Surrogate-model predictions

We ran ML-estimated r2SCAN+rVV10 on the Fe3Si (110) (Fm-3m)/ScAs (100) (Fm-3m) interface and found that its work of separation is 2.27 J m⁻².